ML estimates (not calculations).

Q: What does ML-HSE06 with spin-orbit coupling give for C3S6Tm8 (P-31m) (remark: 4f levels left out)?
A: The predicted VBM–CBM gap is 0.4 eV.

Q: What does ML-r²SCAN+U give for AuFeO2 (P4_2/mcm)?
A: The K0 is 134 GPa.

Q: What does ML-DFT (PBEsol) give for PdSiZr (Pnma)?
A: The predicted VBM–CBM gap is 0.0 eV.

Q: What does ML-DFT (r2SCAN) give for a crystalline Nb3HfN4/amorphous ZrO2 stack (remark: a learned potential made the glass; this method failed a lab check)?
A: The EWF is 3.6 eV.